Estimates for ideal, clean interfaces

Formula  Theory  Remark  Result
P6/mmm NbB2(11-20) deposited on I4/mmm WSi2(101)  estimated r²SCAN+rVV10  -  separation work 3.1 J m-2
Rh(111) coating on corundum-type Al2O3(01−12)  estimated r²SCAN+rVV10  this method failed a lab check: a work of adhesion's change between two substrates  ideal work of separation (W_sep) 1.6 J m-2